Estimates for ideal, clean interfaces

- tetragonal TiGa3(001) with a cubic ZrIr3(110) overlayer: estimated r²SCAN+rVV10 separation work 5 J/m2
- rhombohedral sodium azide (01-12) with a B2 TmTl(110) overlayer: estimated r²SCAN+rVV10 (remark: this method failed a lab check: work of separation) separation work 1.1 J/m2
- α-B6O(01-12) with a pyroxene-type BiGaO3(001) overlayer: estimated r²SCAN+rVV10 separation work 2.4 J/m2
- orthorhombic zinc germanium nitride (010) with a cubic V3Ge(100) overlayer: estimated r²SCAN+rVV10 (remark: this method failed a lab check: work of separation) separation work 3 J/m2
- silicon carbide (100) [F-43m] with an orthorhombic Na2PtO2(001) overlayer: estimated r²SCAN+rVV10 separation work 1.6 J/m2
- P63/mcm Nb5N6(10-10) on Pm-3m YAg(110): estimated r²SCAN+rVV10 separation work 3.2 J/m2
- P63/mmc Ti(10-10) on Pm-3m SrTl(110): estimated r²SCAN+rVV10 separation work 2.1 J/m2
- FeB-type zirconium monogermanide (001) with an orthorhombic Ru2Si(100) overlayer: estimated r²SCAN+rVV10 separation work 4.6 J/m2
- rhombohedral copper aluminum oxide (11-20) with a cubic potassium bromide (100) overlayer: estimated r²SCAN+rVV10 separation work 0.6 J/m2
- orthorhombic CaTi2O4(010) with a cubic iron rhodium (110) overlayer: estimated r²SCAN+rVV10 separation work 2.5 J/m2
- P6/mmm HfB2(10-11) on P63/mmc Os(0001): estimated r²SCAN+rVV10 separation work 4.6 J/m2
- P63/mmc Ru(0001) on Im-3m Li(110): estimated r²SCAN+rVV10 separation work 2.4 J/m2